Ta3N5(011) (pseudobrookite structure)–Au(001) interface / ML-r²SCAN+rVV10 (remark: this method failed a lab check) / ideal work of separation: 1.1 J/m²
HfC(110) (rock salt structure)–Pd(111) interface / ML-r²SCAN+rVV10 (remark: this method failed a lab check) / ideal work of separation: 4.6 J/m²
ZrSi(210) (FeB structure)–TiAl(101) interface / ML-r²SCAN+rVV10 (remark: this method failed a lab check) / ideal work of separation: 3.0 J/m²
CoAl(110) on YAlO3(010) (orthorhombic perovskite structure) / ML-r²SCAN+rVV10 (remark: this method failed a lab check) / ideal work of separation: 2.2 J/m²
In(101) on Al-ended Ti2AlC(0001) (211 MAX structure) / ML-r²SCAN+rVV10 (remark: this method failed a lab check) / ideal work of separation: 1.5 J/m²
Nb2O5(100) (B-type pentoxide structure)–TiAl(101) interface / ML-r²SCAN+rVV10 (remark: this method failed a lab check) / ideal work of separation: 2.7 J/m²
Pt(111) on Ti2N(101) (anti-rutile structure) / ML-r²SCAN+rVV10 (remark: this method failed a lab check) / ideal work of separation: 4.5 J/m²
V-terminated SrVO3(001) (cubic perovskite structure)–Ga(010) interface / ML-r²SCAN+rVV10 (remark: this method failed a lab check) / ideal work of separation: 1.0 J/m²